A fitted model's guesses (not first-principles results):

a BaSe(100)/Ca2ZnN2(001) junction was studied in ML-r²SCAN+rVV10 (remark: this method failed a lab check), where its work of separation equals 0.55 J/m².

R-3m NaYS2(0001) on P4/nmm BaZrN2(001) was studied in ML-r²SCAN+rVV10 (remark: this method failed a lab check), where its work of separation equals 0.85 J/m².

Within ML-r²SCAN+rVV10, a Sc4C3(100)/MgSb2O6(001) junction (remark: this method failed a lab check) is found to have a work of separation of 4.38 J/m².

a PdSi(101)/Cu3TaSe4(100) junction was studied in ML-r²SCAN+rVV10 (remark: this method failed a lab check), where its work of separation equals 0.93 J/m².

a cubic PbTiO3(100)/Si3Ge(110) [diamond structure (100)] junction was studied in ML-r²SCAN+rVV10 (remark: this method failed a lab check), where its work of separation equals 1.80 J/m².

Within ML-r²SCAN+rVV10, a TbMg(100)/GaS(0001) junction (remark: this method failed a lab check) is found to have a work of separation of 2.57 J/m².

Within ML-r²SCAN+rVV10, a NbIr(101)/Ti(10-10) junction (remark: this method failed a lab check) is found to have a work of separation of 4.88 J/m².

an YNi2(111)/Se(10-10) junction was studied in ML-r²SCAN+rVV10 (remark: this method failed a lab check), where its work of separation equals 4.07 J/m².

Within ML-r²SCAN+rVV10, P63/mmc Mg(10-11) on Pnma MoGe2(001) (remark: this method failed a lab check) is found to have a work of separation of 2.36 J/m².

Within ML-r²SCAN+rVV10, a LiBr(110)/Ba3In2O6(001) junction, lattice match 2 (remark: this method failed a lab check) is found to have a work of separation of 0.60 J/m².

a RuGa2(001)/GaAsO4(01-12) junction was studied in ML-r²SCAN+rVV10 (remark: this method failed a lab check), where its work of separation equals 1.48 J/m².

Within ML-r²SCAN+rVV10, an YZn(110)/TiPtGe(110) junction (remark: this method failed a lab check) is found to have a work of separation of 3.10 J/m².

an YSi(001)/Pt2Ge3(201) junction, lattice match 4 was studied in ML-r²SCAN+rVV10 (remark: this method failed a lab check), where its work of separation equals 2.24 J/m².

P63/mmc La(0001) on Pnma SrZrO3(010), fit 2 was studied in ML-r²SCAN+rVV10 (remark: this method failed a lab check), where its work of separation equals 1.63 J/m².

a Na2S(111)/hexagonal Si3N4(0001) junction was studied in ML-r²SCAN+rVV10 (remark: this method failed a lab check), where its work of separation equals 1.67 J/m².

a Xe(100)/LiNbO2(0001) junction was studied in ML-r²SCAN+rVV10 (remark: this method failed a lab check), where its work of separation equals 0.20 J/m².